Surrogate-model predictions

4H-silicon carbide in P63mc, complex of a beryllium-for-silicon substitution and a vanadium-for-silicon substitution by ML-HSE06 (remark: shallow levels aren't counted) => (-1/0) level relative to the valence band maximum 0.65 eV
monoclinic HfO2 in P21/c, Mg_Hf-Be_i complex by ML-estimated HSE06 (remark: shallow levels aren't counted) => E(+2/0) − E_VBM 0.67 eV
zinc-blende InP, Sn_In-C_i complex by ML-HSE06 (remark: shallow levels aren't counted) => position of the 0/-1 level above the VBM 1.28 eV
hexagonal GaN, C on N's site next to interstitial Cu by ML-predicted HSE06 (remark: shallow levels aren't counted) => ε(+1/0) above the valence band maximum 1.04 eV
zinc-blende GaP in F-43m, single C atom replacing P and the Be_Ga substitutional defect on neighbouring sites by surrogate HSE06 (remark: shallow levels aren't counted) => +1/0 thermodynamic level (from VBM) 0.04 eV
hafnon, HfSiO4, Ge on Hf's site next to a vacancy of Hf by estimated HSE06 (remark: shallow levels aren't counted) => -4/-6 level, VBM-referenced 5.97 eV
sapphire (Al2O3), 1NN complex of a single W atom replacing Al with a vacant Al site by estimated HSE06 (remark: shallow levels aren't counted) => transition level for +3/+2 relative to the VBM 0.19 eV
2H-WS2, Si on S's site next to Zn on W's site by ML-predicted HSE06 (remark: shallow levels aren't counted) => position of the -1/-2 level above the VBM 1.17 eV
diamond cubic Si in Fd-3m, Sb occupying one Si site in the first coordination shell of the Pd_Si substitutional defect by ML-predicted HSE06 (remark: shallow levels aren't counted) => 0/-1 charge-state transition energy above the VBM 1.01 eV
bulk 2H-MoS2, S vacancy and Sr at a site normally held by Mo side by side by ML-HSE06 (remark: shallow levels aren't counted) => transition level for 0/-1 relative to the VBM 0.62 eV
bixbyite Sc2O3, first-neighbour pair formed by the Cr_i defect and an extra N atom between lattice sites by ML-estimated HSE06 (remark: shallow levels aren't counted) => transition level above valence band (+4/+3) 1.26 eV
zinc-blende GaAs in F-43m, complex of S substituting for As and interstitial Li at nearest-neighbour separation by ML-estimated HSE06 (remark: shallow levels aren't counted) => +2/0 level, VBM-referenced 1.14 eV
diamond-cubic Ge in Fd-3m, O on Ge's site next to interstitial Ni by estimated HSE06 (remark: shallow levels aren't counted) => transition level above valence band (-1/-2) 0.62 eV
wurtzite AlN in P63mc, nearest-neighbour pair of Ba occupying one Al site and K substituting for Al by estimated HSE06 (remark: shallow levels aren't counted) => -2/-3 charge-state transition energy above the VBM 2.75 eV
beta-Ga2O3 in C2/m, substitutional arsenic on the gallium sublattice next to silicon on the gallium site by ML-estimated HSE06 (remark: shallow levels aren't counted) => +3/+1 charge-state transition energy above the VBM 2.55 eV
h-BN in P63/mmc, B substituting for N paired with Fe on the B site by surrogate HSE06 (remark: shallow levels aren't counted) => ε(-2/-3) referenced to the valence band edge 5.34 eV